Properties predicted by machine learning for possibly hypothetical materials (not simulated directly):

[ML-r2SCAN] YbCuIn intermetallic (P6̄2m): Im ε_inter at ħω = 0.75 eV = 58
[ML-r2SCAN] Sr₄GaGe₃ (strontium gallium germanide) (Pmm2): reflectivity for light of wavelength 633 nm = 38.8 %
[ML-r²SCAN+rVV10] rock-salt LiI: vibrational Helmholtz free energy at 50 K = 21.7 meV/atom
[ML-r2SCAN] KTlMg₂F₆ (potassium thallium magnesium fluoride) (Fm3̄m): E_form (SOC) = -3.30 eV atom⁻¹
[ML-r2SCAN] Cu₄ZnAl₃ intermetallic (Pmmm): maximum integrated spin magnetization within an atomic sphere = 0.35 μ_B
[ML-r²SCAN+rVV10 with HSE06 band edges] cubic NaF (100) on an orthorhombic Zn₂SnO₄ (100) [spinel (110)] substrate: conduction band offset ΔE_c (positive if lower in the substrate) = 3.29 eV
[ML-r²SCAN+rVV10 with HSE06 band edges] Mg₃CdSe₄ (magnesium cadmium selenide) (Pmn2₁), Se(Cd) center, defect formation energy minimized over growth conditions (remark: further charges may be stable): formation energy E_f of the defect with charge -1 for a Fermi level at the top of the valence band = 3.81 eV
[ML-r²SCAN with HSE06 band edges] ZrTiO₄ (zirconium titanium oxide) (P2/c), Cl(O) center, defect formation energy minimized over growth conditions (remark: further charges may be stable): formation energy E_f of the defect with charge +1 for a Fermi level at the top of the valence band = -1.36 eV
[ML-r2SCAN] Sc₅Ru₄Zn intermetallic (P3₂21): single-crystal elastic constant C33 = 200 GPa
[ML-r2SCAN] Ba₂Au₃Sn₅ intermetallic (C2/c): atomic volume = 27.5 Å³ per atom
[ML-r2SCAN] Ca₂MgGa₄Zn₃ intermetallic (P4̄m2): 700–1350 nm absorption cross section per volume of a sphere in water in the small-particle limit = 6.62 μm²/μm³
[ML-r2SCAN] Sr4MgGe2N6 (Fddd): single-crystal elastic constant C12 = 50 GPa